According to ML-r2SCAN, LiLa(SeS<sub>3</sub>)<sub>2</sub> in Pm, #6 has a 11 component of the elastic stiffness tensor in Voigt notation of 52 GPa.
According to ML-r2SCAN, Na4Ta3NbO12 in R3 has a 11 component of the elastic stiffness tensor in Voigt notation of 229 GPa.
At the ML-r2SCAN level, Ca<sub>3</sub>Th<sub>2</sub>Ti<sub>2</sub>Fe<sub>3</sub>B<sub>20</sub> in R-3m, #166 shows a 11 component of the elastic stiffness tensor in Voigt notation of 470 GPa.
According to ML-r2SCAN, LaAgAl<sub>4</sub> in C2/m, #12 has a 11 component of the elastic stiffness tensor in Voigt notation of 132 GPa.
At the ML-r2SCAN level, W<sub>2</sub>Si<sub>3</sub>Ga<sub>8</sub> in I-43d, #220 shows a 11 component of the elastic stiffness tensor in Voigt notation of 211 GPa.
At the ML-r2SCAN level, Rh5C6 in Cmmm shows a 11 component of the elastic stiffness tensor in Voigt notation of 380 GPa.
At the ML-r2SCAN+U+rVV10 and HSE06 level, TcMoSe<sub>2</sub>Po<sub>2</sub> in P-6m2, #187 shows a 11 component of the elastic stiffness tensor in Voigt notation of 149 GPa.
According to ML-r2SCAN, Pr<sub>8</sub>V<sub>4</sub>Se<sub>5</sub>S<sub>15</sub>F<sub>4</sub> in P3, #143 has a 11 component of the elastic stiffness tensor in Voigt notation of 99 GPa.
According to ML-r2SCAN+rVV10, La<sub>2</sub>Te<sub>3</sub> in C2/c, #15 has a 11 component of the elastic stiffness tensor in Voigt notation of 64 GPa.
According to ML-r2SCAN+U, Sr<sub>3</sub>MgCdO<sub>6</sub> in C2/c, #15 has a 11 component of the elastic stiffness tensor in Voigt notation of 178 GPa.
At the ML-r2SCAN level, the dysprosium manganese carbide Dy2MnC4 in Ibam shows a 11 component of the elastic stiffness tensor in Voigt notation of 260 GPa.
At the ML-r2SCAN+U level, TiNi<sub>5</sub>PbO<sub>9</sub> in Cmcm, #63 shows a 11 component of the elastic stiffness tensor in Voigt notation of 279 GPa.
According to ML-r2SCAN, Ca<sub>4</sub>Cu<sub>3</sub>Pt in Pmm2, #25 has a 11 component of the elastic stiffness tensor in Voigt notation of 71 GPa.
According to ML-r2SCAN+rVV10, Cs<sub>4</sub>BaPb<sub>3</sub>S<sub>9</sub> in R3, #146 has a 11 component of the elastic stiffness tensor in Voigt notation of 37 GPa.
At the ML-r2SCAN+rVV10 level, La<sub>4</sub>Ni<sub>3</sub>Sb<sub>8</sub> in I-42m, #121 shows a 11 component of the elastic stiffness tensor in Voigt notation of 127 GPa.
At the ML-r2SCAN level, Sc<sub>4</sub>Ti<sub>3</sub>Sb<sub>4</sub> in P6<sub>3</sub>/mcm, #193 shows a 11 component of the elastic stiffness tensor in Voigt notation of 169 GPa.
According to ML-r2SCAN, Ga<sub>2</sub>AsSb in P-4m2, #115 has a 11 component of the elastic stiffness tensor in Voigt notation of 119 GPa.
According to ML-r2SCAN, Ta<sub>8</sub>Si<sub>5</sub> in C2/c, #15 has a 11 component of the elastic stiffness tensor in Voigt notation of 407 GPa.
At the ML-r2SCAN level, CaGe in Cmcm shows a 11 component of the elastic stiffness tensor in Voigt notation of 104 GPa.
At the ML-r2SCAN level, Bi<sub>2</sub>Zr<sub>6</sub>O<sub>15</sub> in P-1, #2 shows a 11 component of the elastic stiffness tensor in Voigt notation of 240 GPa.
At the ML-r2SCAN level, La4Mn15In9 in C2/c shows a 11 component of the elastic stiffness tensor in Voigt notation of 122 GPa.
At the ML-r2SCAN level, Ca<sub>5</sub>Au<sub>2</sub> in Ibam, #72 shows a 11 component of the elastic stiffness tensor in Voigt notation of 47 GPa.
At the ML-r2SCAN level, CaCu<sub>2</sub>BS<sub>4</sub> in I-42m, #121 shows a 11 component of the elastic stiffness tensor in Voigt notation of 149 GPa.
According to ML-r2SCAN, HfTa<sub>5</sub>Nb<sub>4</sub> in P4/mmm, #123 has a 11 component of the elastic stiffness tensor in Voigt notation of 251 GPa.